Machine-learning estimates, not calculations

ML-predicted r2SCAN run on α-Al2O3, Fe interstitial with charge +1 finished: energy barrier for diffusion (excluding formation) = 2.74 eV
ML-HSE06 run on cubic BAs (F-43m), F on As's site next to Sb on B's site (remark: shallow levels aren't counted) finished: (+2/+1) level measured from the valence band maximum = 0.37 eV
surrogate HSE06 run on rutile GeO2, Cu at a site normally held by Ge with one Cu atom in place of a host Ge atom as its nearest neighbour finished: binding energy (positive if they attract) (Cu_Ge(-2) + Cu_Ge(-1) → Cu_Ge–Cu_Ge(-3)) = 0.26 eV
estimated HSE06 run on hexagonal La2O3, Sc on the La sublattice paired with Cu occupying one La site at nearest-neighbour distance finished: binding energy (positive if they attract) (Cu_La(0) + Sc_La(0) → Cu_La–Sc_La(0)) = 0.44 eV
estimated HSE06 run on bixbyite In2O3, nearest-neighbor pair of a vacancy on the O site and W on the In site finished: binding energy (Fermi level at the host's own trapped hole's level) = -1.79 eV
ML-predicted HSE06 run on wurtzite AlN (P63mc), first-neighbour pair formed by As on the N sublattice and a single Zr atom replacing Al (remark: shallow levels aren't counted) finished: thermodynamic 0/-1 level above the valence band = 4.97 eV
estimated HSE06 run on 2H-MoS2 (P63/mmc), Ga_Mo-Cl_i complex finished: pair binding energy (Ga_Mo(-2) + Cl_i(0) → Ga_Mo–Cl_i(-2)) = 1.54 eV
ML-estimated HSE06 run on wurtzite GaN, C_N-C_i pair finished: energy gain upon C_N(0) + C_i(+2) → C_N–C_i(+2) = 2.22 eV